Surrogate-model predictions for real and hypothetical materials (not simulated directly).

compound  space group  functional  remark  result
Au₂Bi/O-terminated diamond (111) Schottky junction  -  ML-r2SCAN with HSE06 band edges  this method failed a lab check  Schottky barrier to the conduction band 3.77 eV
γ-Sr₂GeSe₄  -  ML-r2SCAN+rVV10  without LO-TO splitting  highest phonon wavenumber at q = 0 (without LO–TO splitting) 280 1/cm
Co1 K1  C2/c  ML-DFT-r2SCAN  -  hole effective mass 3.18 m_0
Bi1 C2 Sc4 Se1  P2₁  ML-DFT-r2SCAN  -  rigidity modulus 58 GPa